The numbers that follow are not calculations or measurements: all are machine-learned estimates of what the specified method would give. Some random noise has been added.

Modelling the Na(110)/ZrO2(210) (polar orthorhombic hafnia structure) stack with 6.9e14 atoms/cm² of P between the layers (remark: not checked against measurements) with estimated r2SCAN, one finds that the work of separation after relaxation is about 1.27 J/m2.
For a single C atom replacing Ge and Mg occupying one Si site on neighbouring sites in SiGe (F-43m), we find the estimated HSE06 neutral-pair binding energy (positive when the pair is more stable than its separate neutral parts) to be about 1.0 eV.
Evaluating the interfacial dopant segregation energy for a substitutional C atom at the plane of contact between NiSi2 and SiGe(001) (remark: an idealized interface) with estimated r2SCAN gives about 0.2 eV.
Next is Sb(0001) in contact with K2NiF4-type Sr2TiO4(001) across an interface containing F at a dose of 5.8e14 cm^-2 (remark: not checked against measurements), where estimated r2SCAN puts the separation energy per unit area (after relaxation, impurity kept on the side that minimizes the energy) at 0.64 J/m².
The short answer is that the estimated r2SCAN+rVV10 relaxed work of separation (cost per unit area of detaching the film, with the impurity on the more favourable face) for RuAl(110) bonded to YAlO3(100) (orthorhombic perovskite structure) with Mn at a dose of 5.3e14 cm^-2 in between (remark: this method failed a lab check: a work of adhesion's change between two substrates) is 1.7 J/m2.
For the pair binding energy (neutral charge states, negative if unbound) of a pair of adjacent defects in SiGe comprising the Cr-on-Si substitution and an extra W atom between lattice sites, estimated HSE06 yields 2.7 eV.
If estimated HSE06 is used for a vacant site bordered by four Al in substitutional positions in silicon with Mn at an interstitial site attached, the resulting trap binding energy (last interstitial only, all species neutral, positive if trapped) is 2.1 eV.
Modelling one Cl atom in an interstitial position at the buried interface of HfH2 (relaxed from COD 2310961)-covered Si(001) (remark: an idealized interface) with estimated r2SCAN, one finds that the best-site segregation energy is about -2.2 eV.
System: a single Ti interstitial trapped by a dopant-vacancy complex of composition SeV in germanium; functional: estimated HSE06; interstitial detachment energy (cost of moving the added interstitial far from the cluster, all species neutral): about 3.22 eV.
